Machine-learning estimates, not calculations

surrogate r²SCAN+rVV10 gives Nb₅Si₃(110) (I4/mcm) covered by In(110) (I4/mmm) a W_sep of 2.73 J m⁻².

surrogate r²SCAN+rVV10 gives Pm-3m MgAg(100) on Fm-3m Au(100) a W_sep of 2.81 J m⁻².